Calculated results with some random noise added

zinc-blende CdTe, Li substituting Cd and migrating via a Cd vacancy [-3]
functional: approximate HSE06
remark: The guest and the vacancy have formal charges of one sign, so they may repel, and be kept together only by the definition
diffusion barrier (in all three dimensions): 0.85 eV

zinc-blende SiGe [F-43m], As on Si's site next to C on Si's site, an ordered alloy
functional: approximate HSE06
remark: As_Si–C_Si(+1) can rearrange into a lower defect; C_Si(0) can rearrange into a lower defect
complex binding energy with E_F at mid-gap: -0.1 eV